formula	space group	case	method	remark	result
tetragonal Li2AgF6	P42/mnm	-	ML-DFT (r2SCAN)	-	electronic dielectric constant 3.5
R-3m RbErO2(10-14) on Ia-3 La2O3(110)	-	-	ML-r²SCAN+rVV10 with HSE06 band edges	4f levels left out	valence band discontinuity ΔEv (positive if higher in the film) 0.2 eV
orthorhombic LaSi4Sb12 (001)	Cmm2	-	ML-r²SCAN+rVV10	-	surface energy γ 0.4 J/m2
monoclinic Rb2CuAs3CN2 (101)	C2/m	from the bulk band edges	ML-hybrid DFT (HSE06)	-	ionization potential 4.2 eV
Sr6TlRh(BO3)6	R-3	Rh vacancy, in the growth that favours it most	ML-r²SCAN with HSE06 band edges	further charges may be stable	formation energy with the Fermi level at midgap 2.6 eV
monoclinic SrBi3	C2/m	-	ML-DFT (r2SCAN)	-	intraband plasma frequency 3.2 eV
TiMn2Co5	I4/mmm	-	ML-DFT (r2SCAN)	-	bulk resistivity at room temperature 30 micro-ohm cm
monoclinic HgPaF7	P21/m	-	ML-r²SCAN+rVV10	-	conduction-band effective mass 4 m_0
monoclinic BiCd2SbO6	P21	-	ML-DFT (r2SCAN)	-	isotropic average of the lattice thermal conductivity tensor at room temperature without isotopic disorder (phonon Boltzmann equation, r2SCAN meta-GGA) 1.9 W/mK
HgMgSe (Hg content 6.25%)/InGaAs (In content 31.25%) interface on a (001) InP substrate	-	-	ML-HSE06 + spin-orbit coupling	this method failed a lab check	conduction band discontinuity ΔEc (positive if higher in the second layer) -0.8 eV
a-Si28.1La7Zr1.9O47.9N15.1	-	-	ML-r²SCAN with HSE06's shift	a learned potential made the glass; this method failed a lab check	predicted Tauc-plot optical bandgap 4.8 eV
Cu5Te2F	P1	-	ML-r²SCAN+rVV10	-	modulus of rigidity 17 GPa